Machine-learning estimates, not calculations

crystal	space group	system	method	remark	result
crystalline InGaZnO4, with Ga and Zn ordered in rows	-	Al_In-Zr_Zn pair	ML-HSE06	-	binding energy of the +2 complex 0.12 eV
cubic BN	-	Na substituting for B as a nearest neighbour of the Mn interstitial	surrogate HSE06	-	reaction energy gain for Na_B(-1) + Mn_i(+2) → Na_B–Mn_i(+1) 3.7 eV
diamond-cubic Ge	Fd-3m	S_Ge-C_i pair	ML-predicted HSE06	-	fixed-charge binding energy (q = +1) 1.7 eV
rock-salt MgO	-	substitutional Ga on the Mg site directly beside the C-on-O substitution	ML-HSE06	shallow levels aren't counted	E(0/-1) − E_VBM 3.73 eV